According to ML-hybrid DFT (HSE06), LiLaIr2O6 (lithium lanthanum iridium oxide) (R3, no. 146) has a lead of parallel spins over the best other order of 2 meV per magnetic atom.

According to ML-DFT (r2SCAN), Co5Ni3Si4 (Amm2) has a lead of parallel spins over the best other order of -2 meV per magnetic atom.

At the ML-DFT (r2SCAN) level, intermetallic Cu8Rh3Au3 (Pmc2_1, no. 26) shows a lead of parallel spins over the best other order of -2 meV per magnetic atom.

At the ML-DFT (r2SCAN) level, Ti3Cu2In2 (I4/mmm) shows a lead of parallel spins over the best other order of -7 meV per magnetic atom.

At the ML-DFT (r2SCAN) level, Cd2MnS3 (cadmium manganese sulfide) (Cm, no. 8) shows a lead of parallel spins over the best other order of -49 meV per magnetic atom.

According to ML-r²SCAN+U, LiFeMnIO6 (P1, no. 1) has a lead of parallel spins over the best other order of -40 meV per magnetic atom.

At the ML-r²SCAN+U level, Li3Mn3WO4F8 (P2_1, no. 4) shows a lead of parallel spins over the best other order of -12 meV per magnetic atom.

At the ML-DFT (r2SCAN) level, La2Mn3Si (lanthanum manganese silicide) (R-3m, no. 166) shows a lead of parallel spins over the best other order of -106 meV per magnetic atom.

At the ML-DFT (r2SCAN) level, intermetallic Mn3FeMg3 (P-4m2, no. 115) shows a lead of parallel spins over the best other order of -62 meV per magnetic atom.

At the ML-r²SCAN+U level, Ac3Ni2MnO9 (actinium nickel manganese oxide) (P-3m1, no. 164) shows a lead of parallel spins over the best other order of 21 meV per magnetic atom.

At the ML-r²SCAN+U level, FrNiPdF5 (francium nickel palladium fluoride) (Imma, no. 74) shows a lead of parallel spins over the best other order of -7 meV per magnetic atom.

According to ML-r²SCAN+U, Mg3VO6 (F222) has a lead of parallel spins over the best other order of 1 meV per magnetic atom.

At the ML-DFT (r2SCAN) level, Li4Fe3Ni3PdPt (R32, no. 155) shows a lead of parallel spins over the best other order of 29 meV per magnetic atom.

At the ML-DFT (r2SCAN) level, Co3Mg2Ge2 (cobalt magnesium germanide) (Immm, no. 71) shows a lead of parallel spins over the best other order of -15 meV per magnetic atom.

According to ML-r²SCAN+U, CaMg15V16O48 (calcium magnesium vanadium oxide) (I-42m, no. 121) has a lead of parallel spins over the best other order of 1 meV per magnetic atom.

At the ML-DFT (r2SCAN) level, Ca2CeRuO6 (calcium cerium ruthenium oxide) (P2_1/c, no. 14) shows a lead of parallel spins over the best other order of -3 meV per magnetic atom.